Surrogate-model predictions

* HfO2 in Pca21, La on Hf's site next to interstitial Mn: ML-HSE06 (remark: shallow levels aren't counted) transition level above valence band (+4/+3) 1.1 eV
* quartz (SiO2) in P3221, V_Si vacancy next to a copper interstitial: ML-estimated HSE06 binding energy (positive if they attract) (v_Si(-4) + Cu_i(+1) → v_Si–Cu_i(-3)) 5.4 eV
* wurtzite GaN in P63mc, extra Co atom between lattice sites in the first coordination shell of Sb at a site normally held by Ga: estimated HSE06 binding energy (positive if they attract) (Sb_Ga(+2) + Co_i(+2) → Sb_Ga–Co_i(+4)) -1.9 eV
* zincite (OZn), interstitial chromium paired with interstitial vanadium: ML-HSE06 binding energy (positive if they attract) (Cr_i(+2) + vanadium_i(+3) → Cr_i–vanadium_i(+5)) -1.88 eV
* quartz-type GeO2, -1 state of Al_int: surrogate r2SCAN energy barrier for diffusion (excluding formation) 1.9 eV
* monoclinic ZrO2, B_Zr-W_Zr complex: ML-predicted HSE06 (remark: shallow levels aren't counted) E(+2/+1) − E_VBM 0.65 eV
* 4H-SiC, one W atom in place of a host Si atom in the first coordination shell of Be substituting for C: ML-estimated HSE06 (remark: shallow levels aren't counted) charge transition level (0/-1) below the conduction band minimum 0.82 eV
* β-Ga2O3, Cu on the Ga sublattice and one Na atom in an interstitial position side by side: estimated HSE06 (remark: shallow levels aren't counted) energy of the +1/0 transition above the valence band top 1.26 eV